Approximate values from a learned model for real and hypothetical materials.

Pm-3m K3OI(100) on R-3m Sb2Te2Se(0001) by ML-r2SCAN+rVV10 (remark: this method failed a lab check) -> ideal work of separation 0.60 J/m2
Fe3V2BeBaO2 (No. 148) by ML-DFT (r2SCAN) -> compression modulus 90 GPa
CsAsCdSe3 (No. 63), point defect Cs_Cd by ML-r2SCAN+rVV10 with HSE06 band edges (remark: further charges may be stable) -> ε(+/0) − E_v 0.54 eV
BaY2H5I3 (R-3m) by ML-r2SCAN+rVV10 -> effective mass of a hole (m*_h) 0.45 m0
PtNiBaO6 (No. 149) by ML-DFT (r2SCAN) -> effective mass of a hole (m*_h) 6.5 m0
MgAu(110) [Pm-3m] contact to BeS(110) [F-43m] by ML-r2SCAN+rVV10 with HSE06 band edges (remark: this method failed a lab check) -> n-type Schottky barrier height 1.54 eV
PtNiCs4As4 (No. 38), (110) facet by ML-DFT (r2SCAN) -> specific surface energy 0.21 J/m2
amorphous lanthanum oxynitride (LaO0.965N0.357) by ML-r2SCAN+rVV10 (remark: a learned potential made the glass) -> density 6.06 g/cm³
CuYSrTe2Se (No. 63) by ML-hybrid DFT (HSE06) -> electronic dielectric constant 7.51
Pnma TlAgTe(001) on R-3m NaN3(01-12) by ML-r2SCAN+rVV10 with HSE06 band edges -> ΔE_v (film relative to the substrate) 1.94 eV
body-centered cubic Nb, Mn as a dilute alloying solute by ML-DFT (r2SCAN) -> enthalpy of dissolution of the solute from its elemental form 0.19 eV
AuBaKTe (No. 129) by ML-DFT (r2SCAN) -> compression modulus 22.3 GPa